Predictions of a model fitted to DFT (not calculations)

| compound | method | remark | estimated optical band gap E_g from the Tauc plot [eV] |
|---|---|---|---|
| melt-quenched amorphous Mg₀.₉₄Al₀.₀₆Ox | ML-r2SCAN with HSE06's shift | a learned potential made the glass; this method failed a lab check | 4.18 |